Estimates, from a fitted model

Columns: ML-estimated elastic modulus [gigapascals]; ML-estimated melting temperature T_m [K]; ML-estimated thermal conductivity λ [W/(m K)]; ML-estimated incompressibility [gigapascals]
Al0.95Ge0.05Ni is 189, 1812, 63, 159
PS5 is 17.5, 463, 2.5, 10.2
Ta2Si [Pnma] is 323, 2968, 23, 221
TiCoN0.8Si0.2 is 337, 1957, 7.9, 239
TiZrWC3 [Fm-3m] is 475, 3074, 18, 274
ZrAu3 is 139, 1759, 34, 156
Nb1.97Ta0.03SnC is 215, 2191, 27, 181
Rb4Tm3As3W2O20 is 87, 1422, 1.3, 62
KAgGe2 is 35.4, 768, 1.3, 26.9
Ti0.96V0.04C is 457, 3184, 37, 244
SiB0.015C0.9356N0.0814 is 382, 2452, 69, 203
V0.03Nb0.97C0.964 is 474, 3606, 51, 297
Y0.54Cr0.045Fe0.255Pd0.16 is 76, 1169, 1.4, 75
NdKSe2S8 is 27.5, 775, 0.9, 20.4
CsFeO2 is 64, 1533, 3.1, 59
Gd2Ni is 52, 1075, 6.0, 50